Approximate values: calculated results with some random noise added.

Approximate HSE06 puts the double acceptor level (−1/−2) above Ev for the B-Ga pair (B_Si–Ga_Si) in 4H-SiC (P6₃mc, no. 186) at 1.50 eV.
Property: dopant energy at the interface relative to that in bulk In₀.₅Al₀.₅As; system: Mg in place of Al, Ga or In at the interface of In0.5Al0.5As on In0.5Ga0.5As(001) (1.44×10¹⁴ per cm²); approximate HSE06 value: -0.1 eV.
When BaHf in contact with amorphous HfO₂ (remark: a learned potential made the glass) is treated with approximate r2SCAN, the unrelaxed Wad is 2.0 J/m^2.
When a Ni₂Si(100) contact to SrZnF₄(112) (remark: this method failed a lab check: a barrier's change between two metals on one substrate) is treated with approximate r2SCAN+rVV10 with HSE06 band edges, the p-type Schottky barrier height is about 5.67 eV.
For the B-O pair (B_Al–O_N) in AlN, approximate r2SCAN gives the complex binding energy (B_Al (q = 0) + O_N (q = +1) ⇌ (B_Al–O_N) (q = +1), > 0 is attractive) as 0.6 eV.
Question: For the N-vacancy pair (N_O–V_O) in MgO, what is the complex binding energy (neutral defects, > 0 is attractive) in approximate HSE06? Answer: 1.48 eV.
The short answer is that the approximate r2SCAN maximum E_saddle among steps that move the dopant for the Ru–vacancy pair moving on the W sublattice in W is 1.5 eV.
In the case of Mg on Ga's site next to Mg on Ga's site in wurtzite GaN (P63mc), the complex binding energy (Mg_Ga (q = -1) + Mg_Ga (q = -1) ⇌ (Mg_Ga–Mg_Ga) (q = -2), > 0 is attractive) from approximate r2SCAN is -0.52 eV.
Approximate r2SCAN GB segregation free energy for Hf in Al at 650 K: -0.38 eV.
For the C–vacancy pair moving on the Si sublattice in Si (charge state 0, unpaired electrons: 2) (remark: If the spin changes on the way, to 0 unpaired electrons, the barrier in r2SCAN could be as low as 2.46 eV; If the spin changes on the way, to 0 unpaired electrons, the barrier in HSE06 could be as low as 2.37 eV), approximate HSE06 gives the migration barrier for 3D diffusion as about 2.72 eV.
Using approximate HSE06 + SOC, we find that the n-SBH change for Ga_Si at the a-Ti₀.₅₀(Si,Ge)0.50/Si₀.₅Ge₀.₅ interface (wide sample 1, layer 3, site 1, nearest neighbors: 2 Ge, 2 Si) is about 0.2 eV.
Based on approximate r2SCAN, the dopant energy at the interface relative to that in bulk InP for Cd in place of Ga or In at the interface of In0.5Ga0.5As on InP(001) (1.43×10¹⁴ per cm²) is estimated at about -0.24 eV.
